Machine-learning estimates, not calculations

Within estimated r²SCAN+rVV10, a Co2MnSi(111)/CaZn2P2(0001) stack (remark: this method failed a lab check: work of separation) is found to have a separation work of 3.1 J/m^2.

the interface between V(110) and zinc blende-structured BN(110) was studied in estimated r²SCAN+rVV10 (remark: this method failed its lab check), where its ideal work of separation (W_sep) equals 3.5 J/m^2.

a NbIr3(100)/Zn2SnO4(001) [spinel (100)] stack was studied in estimated r²SCAN+rVV10 (remark: this method failed a lab check: work of separation), where its separation work equals 2.6 J/m^2.

Within estimated r²SCAN+rVV10, P63/mmc Zn(0001) on Pm-3m HfIr3(111) is found to have a separation work of 3.3 J/m^2.

Pmmn Ag3Sn(100) on I4/m Ba2CaWO6(101) was studied in estimated r²SCAN+rVV10 (remark: this method failed a lab check: work of separation), where its separation work equals 0.9 J/m^2.

Within estimated r²SCAN+rVV10, a TiC(100)/RuSb2(101) stack (remark: this method failed a lab check: work of separation) is found to have a separation work of 1.8 J/m^2.

the interface between Ce(001) and MoN(10−11) was studied in estimated r²SCAN+rVV10 (remark: this method has passed no lab check, and failed one on pairs that react), where its ideal work of separation (W_sep) equals 3.6 J/m^2.

Within estimated r²SCAN+rVV10, the interface between Na(110) and B-terminated Mo2B(001) (remark: this method has passed no lab check, and failed one on pairs that react) is found to have an ideal work of separation (W_sep) of 1.6 J/m^2.